crystal, space group, theory, net magnetization [μB/atom]
SrInN, C2/m, ML-r2SCAN+rVV10, 0.000
CsBeAgS3, C2/m, ML-r²SCAN, 0.000
KLa2Gd2Ru2As2O5, I4/mmm, ML-r²SCAN, 0.001
Y3TaWReB4, Pm, ML-r²SCAN, 0.000